| Crystal | Symmetry | System | Method | Remark | Result |
|---|---|---|---|---|---|
| tetragonal Al$_2$CrTeSe$_3$ | P4$_1$ | - | ML-r2SCAN+D4 | - | isotropic average of the lattice thermal conductivity tensor at 300 K without isotopic disorder (phonon Boltzmann equation, r2SCAN meta-GGA) 3.3 W/mK |
| cubic TaN(100) deposited on rhombohedral MgTiO$_3$(0001) | - | - | ML-r2SCAN+rVV10 | this method failed a lab check | work of separation 1.21 J m-2 |
| trigonal HfIr$_3$Te$_2$ | P-3m1 | - | ML-r²SCAN | - | Drude plasma frequency 3.63 eV |
| a-Al$_2$O$_3$ with a Re$_3$Ru overlayer | - | - | ML-r²SCAN | a learned potential made the glass | unrelaxed interfacial separation energy per unit area 1.93 J m-2 |
| monolayer α-In$_2$Se$_3$ (octahedral In down) contacted by NiAl(110) | - | - | ML-r2SCAN+rVV10 | - | unrelaxed separation energy per unit area 2.31 J m-2 |
| K4PaU3O12 | Im-3m | - | ML-r2SCAN+rVV10 | - | predicted energy band gap 1.58 eV |
| TmVO3 | Pnma | (121) surface | ML-r2SCAN+rVV10 | 4f levels left out | IP 4.04 eV |
| monoclinic Ca$_3$Er$_2$Cu$_2$PtO$_{10}$ | P2$_1$/c | - | ML-r²SCAN | without LO-TO splitting | top zone-centre optical mode 662 cm⁻¹ |
| monoclinic NaSr$_2$W$_2$O$_8$(OH)·H$_2$O | Cm | - | ML-r²SCAN | - | bulk elastic modulus 54 GPa |
| P63/mmc InGaO3(10-12) on P-3m1 Ac2O3(0001) | - | - | ML-r2SCAN+rVV10 with HSE06 band edges | - | valence band discontinuity ΔE$_v$ (positive if higher in InGaO$_3$) -1.39 eV |
| RbLu(TeO3)2 | Cm | - | ML-r²SCAN | - | isotropic average of the lattice thermal conductivity tensor at 300 K without isotopic disorder (phonon Boltzmann equation, r2SCAN meta-GGA) 1.07 W/mK |
| perovskite-type RbTaO$_3$(100) | - | - | ML-r²SCAN | - | IP 4.32 eV |